Properties predicted by machine learning for real and hypothetical materials (not simulated directly):

We ran ML-r²SCAN+rVV10 on the TiAl(101)/Ga₂O₃(010) (β-gallia structure) interface (remark: this method failed a lab check) and found that its work of adhesion (at most twice the metal's surface energy) is 2.98 J/m².